Predictions of a model fitted to DFT for materials that may not exist (not calculations)

nickel(II) antimonate [#2]; ML-r2SCAN+U, with HSE06's ε∞; εs: 10.0
monolayer WSSe (Se side down) on Rh(111); ML-r2SCAN+rVV10 with HSE06 band edges (remark: this method failed a lab check); Schottky barrier height for electrons: 1.14 eV